SnHg12Pd2 [P-6m2] was studied in ML-r²SCAN, where its reflectivity (633 nm) equals 68.9 %. Within ML-r²SCAN, Y2NiGe4 [Amm2] is found to have a cohesive energy with SOC of 4.70 eV/atom. Within ML-r2SCAN+rVV10, the (112) surface of Ca4Sb2O [I4/mmm] is found to have a scalar surface stress ½ Tr f (positive if tensile) of -0.11 N/m. LuFe4Pd2 [Pnnm] was studied in ML-r²SCAN, where its average speed of sound equals 2.56 km/s. Within ML-r2SCAN+rVV10 shifted to the HSE06 gap, Na2ThI5Cl [I4mm] is found to have a refractive index along the c axis at 589 nm of 2.00. Within ML-r2SCAN+U, CaNiCoF6 [P-31c] (at 300 K) is found to have a c-axis lattice thermal conductivity of 5.2 W/m-K. Within ML-r²SCAN, CrAu6Zn [P4/mmm] is found to have an ε2^inter(1.5 eV) of 15.1. F-43m ZnS(100) on Pnma Sb2S3(100) was studied in ML-r2SCAN+rVV10, where its dipole-induced potential shift at the interface equals 0.80 eV.